ML-r2SCAN+rVV10 gives indium(101) on scandium disilicate (111) (remark: this method failed a lab check) a W_sep of 0.43 J m-2.

ML-r²SCAN gives ZnSnF4 (C2) an electron effective mass m* of 0.89 mₑ.

ML-r2SCAN+rVV10 gives the Y2InAs (10-10) surface (P6_3/mmc) a work function of 3.50 eV.

ML-r2SCAN+rVV10 predicts that a-Al0.81B0.1Ge0.09O1.545 (remark: a learned potential made the glass) has a Young's modulus of 147 GPa.

ML-r²SCAN predicts that Mg3BeTe4 (I-42m) has an optical dielectric constant of 5.50.

ML-r2SCAN+rVV10 with HSE06 band edges predicts that the single-layer WSSe (Se side down)/hafnium nitride (100) interface (remark: this method failed a lab check) has an n-type SBH of 0.36 eV.

ML-r2SCAN+rVV10 predicts that a-Zr0.97Si0.03O2 (remark: a learned potential made the glass) has a density of 5.44 g cm⁻³.

ML-r²SCAN predicts that Ba9Bi4O3 (Imm2) has a r2SCAN electronic dielectric constant of 8.4.

ML-r2SCAN+rVV10 gives Ra2GeSe3 (P-1) an electron effective mass m* of 0.85 mₑ.

ML-r2SCAN+rVV10 with HSE06 band edges gives I4/mmm Sr3Ti2O7(001) on I4/mmm Ca4As2O(001) a valence band offset ΔE_v (positive if lower in Ca4As2O) of -2.72 eV.

ML-r2SCAN+U gives HfV3O9 (P-1) a G of 33.9 GPa.

ML-r²SCAN gives a-Fe38S20Sb12Te30 (remark: a learned potential made the glass) a zero-frequency dielectric constant of 23.0.